Estimated by a model fitted to DFT

surrogate r²SCAN+rVV10 run on C15 YNi₂(111) on top of tetragonal Hf₃Te₂(001) finished: work of separation = 1.5 J/m²
surrogate r²SCAN+rVV10 run on hexagonal Ru(101̄1) on top of trigonal CaMg₂Bi₂(0001) (remark: this method failed a lab check: work of separation) finished: work of separation = 2.1 J/m²
surrogate r²SCAN+rVV10 run on orthorhombic LaYO₃(100) on top of orthorhombic SrZrO₃(001) finished: work of separation = 2.7 J/m²
surrogate r²SCAN+rVV10 run on orthorhombic ZnGeN₂(010) on top of scheelite-type CaZnF₄(001) finished: work of separation = 1.9 J/m²
surrogate r²SCAN+rVV10 run on hexagonal Y₅Ge₃(0001) on top of tetragonal Ta₂Ni(110) finished: work of separation = 3.6 J/m²
surrogate r²SCAN+rVV10 run on cubic Ir(110) on top of hexagonal Nb₂GaC(0001) finished: work of separation = 6.5 J/m²
surrogate r²SCAN+rVV10 run on cubic YSe(100) on top of rock-salt NdTe(100) finished: work of separation = 0.6 J/m²
surrogate r²SCAN+rVV10 run on half-Heusler VFeSb(110) on top of cubic ZrOS(110) finished: work of separation = 2.1 J/m²
surrogate r²SCAN+rVV10 run on tetragonal AlGaAs₂(100) [zincblende (110)] on top of cubic NaF(100) finished: work of separation = 0.5 J/m²
surrogate r²SCAN+rVV10 run on Cmcm Fe3Al2Si4(010) on Cmc21 BaMgF4(010) (remark: this method failed a lab check: work of separation) finished: work of separation = 0.6 J/m²
surrogate r²SCAN+rVV10 run on cubic RbI(100) on top of tetragonal K₂PdCl₄(001) finished: work of separation = 0.3 J/m²
surrogate r²SCAN+rVV10 run on fcc Pd(110) on top of rock-salt LiI(100) (remark: this method failed a lab check: work of separation) finished: work of separation = 1.1 J/m²
surrogate r²SCAN+rVV10 run on fcc Pd(110) on top of orthorhombic Ba₂ZnAs₂(110) (remark: this method failed a lab check: work of separation) finished: work of separation = 2.2 J/m²
surrogate r²SCAN+rVV10 run on monoclinic La₂Si₂O₇(011) on top of rhombohedral MoS₂(0001) finished: work of separation = 0.3 J/m²
surrogate r²SCAN+rVV10 run on I4/mcm Ta2Si(112) on Cmcm CsCuO(110) (remark: this method failed a lab check: work of separation) finished: work of separation = 1.1 J/m²
surrogate r²SCAN+rVV10 run on IrSi(011)–Cr(110) interface (remark: this method has passed no lab check, and failed one on pairs that react) finished: work of separation = 3.6 J/m²
surrogate r²SCAN+rVV10 run on orthorhombic V₃B₄(110) on top of orthorhombic BaH₂(001) (remark: this method failed a lab check: work of separation) finished: work of separation = 1.9 J/m²
surrogate r²SCAN+rVV10 run on rock-salt TbAs(100) on top of cubic ThN(100) finished: work of separation = 1.5 J/m²
surrogate r²SCAN+rVV10 run on Pnnm Zr2Se(110) on Pm-3m LaPb3(100) finished: work of separation = 2.1 J/m²
surrogate r²SCAN+rVV10 run on α2-Ti₃Al(0001) on top of trigonal PtSe₂(0001) finished: work of separation = 2 J/m²
surrogate r²SCAN+rVV10 run on rhombohedral NiS(112̄0) on top of TaN(101̄1) (P6̄m2) finished: work of separation = 3.4 J/m²
surrogate r²SCAN+rVV10 run on I-42m Cu2ZnGeSe4(001) on P42/nmc ZrO2(001) finished: work of separation = 0.4 J/m²
surrogate r²SCAN+rVV10 run on orthorhombic SrNbO₃(100) on top of tetragonal CoPt(100) finished: work of separation = 2.9 J/m²
surrogate r²SCAN+rVV10 run on cubic SrTl(100) on top of tetragonal Sn(110) finished: work of separation = 1.7 J/m²
surrogate r²SCAN+rVV10 run on D022 NbGa₃(101) on top of tetragonal TiAl(101) finished: work of separation = 3.3 J/m²
surrogate r²SCAN+rVV10 run on cubic GaP(111)B on top of 4H-CdBr₂(0001) [4H polytype] finished: work of separation = 0.2 J/m²
surrogate r²SCAN+rVV10 run on cubic LuPd(100) on top of cubic Mg₂Sn(111) (remark: this method failed a lab check: work of separation) finished: work of separation = 1.7 J/m²
surrogate r²SCAN+rVV10 run on tetragonal NbAs(101) on top of tetragonal TaP(103) finished: work of separation = 2.1 J/m²
surrogate r²SCAN+rVV10 run on fcc Pt(100) on top of cubic YB₆(111) finished: work of separation = 3.8 J/m²
surrogate r²SCAN+rVV10 run on hexagonal Pd₂Si(112̄1) on top of tetragonal Nb₅Ge₃(110) finished: work of separation = 3.6 J/m²
surrogate r²SCAN+rVV10 run on tetragonal Sn(101) on top of orthorhombic Co₂Si(101) finished: work of separation = 2.9 J/m²
surrogate r²SCAN+rVV10 run on antifluorite Ir₂P(111) on top of tetragonal Nb₄O₅(101) finished: work of separation = 2.7 J/m²